{"formula": "La3CuGeSe7", "sg": "P63", "case": "Mg on La's site, in the growth that favours it most", "xc": "ML-r2SCAN+rVV10 with HSE06 band edges", "remark": "further charges may be stable", "energy of defect formation with the Fermi level at the gap centre [eV]": 0.85}
{"formula": "InMgAgSe₃", "sg": "Cm", "case": "antisite Ag on the Mg sublattice (Ag_Mg), at the allowed chemical potentials that minimize its formation energy", "xc": "ML-r2SCAN+rVV10 with HSE06 band edges", "remark": "further charges may be stable", "energy of defect formation with the Fermi level at the gap centre [eV]": 0.21}
{"formula": "amorphous Ta₀.₅B₀.₅O₂", "xc": "ML-r2SCAN+rVV10", "remark": "a learned potential made the glass", "energy of formation [eV atom⁻¹]": -2.79}
{"formula": "amorphous Al53Si47 oxynitride with 26% N", "xc": "an ML model of a learned potential", "density ρ [g cm⁻³]": 2.76}
{"formula": "ZnSTe (Te fraction 0.875)/MgSe interface, (110) orientation, at the in-plane lattice constant of CdS", "xc": "ML-HSE06 with spin–orbit coupling", "remark": "this method failed a lab check", "valence-band offset (ZnS₀.₁₂₅Te₀.₈₇₅ minus MgSe) [eV]": 1.87}
{"formula": "Na(110) in contact with aluminium diboride-type YB₂(101̄1)", "xc": "ML-r2SCAN+rVV10", "remark": "this method failed a lab check", "work of interfacial separation per unit area [J m⁻²]": 0.98}
{"formula": "amorphous hafnium zirconium silicon oxynitride (Hf₀.₅₉Zr₀.₂₈Si₀.₁₃O₁.₆₀₇N₀.₂₆₂)", "xc": "ML-r2SCAN", "remark": "a learned potential made the glass", "low-frequency dielectric constant": 19.6}
{"formula": "Cd₃U₂HfRb₂Te₁₅", "sg": "C2/m", "xc": "ML-HSE06", "estimated band-gap energy [eV]": 0.89}